beryllium zinc selenide (Be3ZnSe4) (P-43m), Be-site Al (AlBe)
functional: ML-HSE
remark: further charges may be stable
transition level ε(1+/0) measured from the VBM: 3.4 eV

PdN2S2 (C2/m), S vacancy (VS)
functional: ML-r²SCAN+rVV10 with HSE06 band edges
remark: further charges may be stable
transition level ε(1+/0) measured from the VBM: 0.7 eV

Ba(SON)2 (P21), N-on-S antisite defect (NS)
functional: ML-DD-RSH-CAM
remark: further charges may be stable
transition level ε(1+/0) measured from the VBM: 1.8 eV

CdIn2GeAs4 (I-42m), As-site Te (TeAs)
functional: ML-r²SCAN+rVV10 with HSE06 band edges
remark: further charges may be stable
transition level ε(1+/0) measured from the VBM: 0.5 eV

aluminum tin oxide (Al4SnO8) (C2/m), O-site F (FO)
functional: ML-r²SCAN with HSE06 band edges
remark: further charges may be stable
transition level ε(1+/0) measured from the VBM: 4.6 eV

HfGeO4 (I-4), O vacancy (VO)
functional: ML-HSE
remark: further charges may be stable
transition level ε(1+/0) measured from the VBM: 2.1 eV

strontium phosphide (Sr3P2) (Ia-3), P-site Fe (FeP)
functional: ML-HSE
remark: further charges may be stable
transition level ε(1+/0) measured from the VBM: 0.8 eV

In3AlP4 (I-42m), Al vacancy
functional: ML-HSE
remark: further charges may be stable
transition level ε(1+/0) measured from the VBM: 1.3 eV

langasite-type Ca3Al3NbSi2O14, O-site Cl (ClO)
functional: ML-r²SCAN with HSE06 band edges
remark: further charges may be stable
transition level ε(1+/0) measured from the VBM: 4.4 eV

Ba2Ge2AsP3 (C2), As vacancy (VAs)
functional: ML-r²SCAN with HSE06 band edges
remark: further charges may be stable
transition level ε(1+/0) measured from the VBM: 0.5 eV

AlOCl (Pca21), Al-site Ti (TiAl)
functional: ML-r²SCAN with HSE06 band edges
remark: further charges may be stable
transition level ε(1+/0) measured from the VBM: 3.4 eV

Li4Sn3O8 (R-3m), Mg on Li's site
functional: ML-DD-RSH-CAM
remark: further charges may be stable
transition level ε(1+/0) measured from the VBM: 5.9 eV

hafnium sulfide (HfS2) (P63/mmc), H interstitial defect (H_{i})
functional: ML-r²SCAN+rVV10 with HSE06 band edges
remark: further charges may be stable
transition level ε(1+/0) measured from the VBM: 1.8 eV

magnesium titanium oxide (MgTi2O5) (Cmcm), O vacancy (VO)
functional: ML-DD-RSH-CAM
remark: further charges may be stable
transition level ε(1+/0) measured from the VBM: 5.2 eV

magnesium yttrium oxide (MgY2O4) (C2/m), Mg-site Th (ThMg)
functional: ML-HSE
remark: further charges may be stable
transition level ε(1+/0) measured from the VBM: 4.9 eV

La(CN2)F (P-1), F vacancy (VF)
functional: ML-r²SCAN with HSE06 band edges
remark: further charges may be stable
transition level ε(1+/0) measured from the VBM: 3.5 eV

CdAlAsS (R3m), Al-site P (PAl)
functional: ML-DD-RSH-CAM
remark: further charges may be stable
transition level ε(1+/0) measured from the VBM: 1.6 eV

barium magnesium molybdenum oxide (Ba2MgMoO6) (I4/m), O-site N (NO)
functional: ML-r²SCAN with HSE06 band edges
remark: further charges may be stable
transition level ε(1+/0) measured from the VBM: 1.5 eV

cesium zinc hydride (Cs3ZnH5) (I4/mcm), Cs-site Ba (BaCs)
functional: ML-r²SCAN with HSE06 band edges
remark: further charges may be stable
transition level ε(1+/0) measured from the VBM: 3.3 eV

ZrNBr (R-3m), Se on Br's site
functional: ML-r²SCAN+rVV10 with HSE06 band edges
remark: further charges may be stable
transition level ε(1+/0) measured from the VBM: 0.3 eV

barium hafnium titanium selenide (Ba5Hf2Ti3Se15) (Pmm2), Ti vacancy (VTi)
functional: ML-r²SCAN with HSE06 band edges
remark: further charges may be stable
transition level ε(1+/0) measured from the VBM: 0.2 eV

MgGa2Se2S2 (R-3m), Mg-site Mn (MnMg)
functional: ML-HSE
remark: further charges may be stable
transition level ε(1+/0) measured from the VBM: 0.6 eV

YSbSe3 (P21/m), Se-site F (FSe)
functional: ML-HSE
remark: further charges may be stable
transition level ε(1+/0) measured from the VBM: 0.9 eV

yttrium aluminum oxide (Y7AlO12) (P-1), O interstitial (O_{i})
functional: ML-r²SCAN with HSE06 band edges
remark: further charges may be stable
transition level ε(1+/0) measured from the VBM: 0.8 eV

lutetium aluminum oxide (Lu3AlO6) (Cm), Al-on-Lu antisite defect (AlLu)
functional: ML-r²SCAN with HSE06 band edges
remark: further charges may be stable
transition level ε(1+/0) measured from the VBM: 0.9 eV

Cu2ZnHfS4 (I-42m), interstitial H
functional: ML-HSE
remark: further charges may be stable
transition level ε(1+/0) measured from the VBM: 1.2 eV

InBSe3 (R-3c), Se interstitial (Se_{i})
functional: ML-DD-RSH-CAM
remark: further charges may be stable
transition level ε(1+/0) measured from the VBM: 0.6 eV

scandium vanadium oxide (Sc4V2O11) (P-1), vanadium vacancy (Vac_{V})
functional: ML-r²SCAN with HSE06 band edges
remark: further charges may be stable
transition level ε(1+/0) measured from the VBM: 1.4 eV

cobalt oxide (Co2O3) (Pbcn), H interstitial defect (H_{i})
functional: ML-HSE
remark: further charges may be stable
transition level ε(1+/0) measured from the VBM: 2.1 eV

silver indium sulfide (AgInS2) (I-42d), In-site Si (SiIn)
functional: ML-HSE
remark: further charges may be stable
transition level ε(1+/0) measured from the VBM: 1.5 eV

Zn4Se3S (R3m), S interstitial (S_{i})
functional: ML-HSE
remark: further charges may be stable
transition level ε(1+/0) measured from the VBM: 0.2 eV

MgCdSi2As4 (Pc), As-on-Si antisite defect (AsSi)
functional: ML-HSE
remark: further charges may be stable
transition level ε(1+/0) measured from the VBM: 1.2 eV